# Machine-learning estimates for known or invented materials

ML-DFT (r2SCAN) gives a V6Ag3C4(0001) slab (P-31m) a work function Φ of 4.09 eV.